- Mg3La2S6 (R3m): ML-r²SCAN magnetization M 0.00 μ_B/atom
- AlGa2AsSe2O (Cm): ML-r2SCAN+rVV10 magnetization M 0.00 μ_B/atom
- Al6PtMg2 (P3m1): ML-r²SCAN magnetization M 0.00 μ_B/atom
- V2Sn2B2W2C5 (P-6m2): ML-r²SCAN magnetization M 0.00 μ_B/atom
- IrCuIn3 (Pnma): ML-r2SCAN+rVV10 magnetization M 0.00 μ_B/atom
- YCs3Se3 (P2_1/m): ML-r²SCAN magnetization M 0.00 μ_B/atom
- CdIn4P4S (R3m): ML-r2SCAN+rVV10 magnetization M 0.00 μ_B/atom
- VU2K2Se6 (C2/m): ML-r2SCAN+rVV10 magnetization M 0.64 μ_B/atom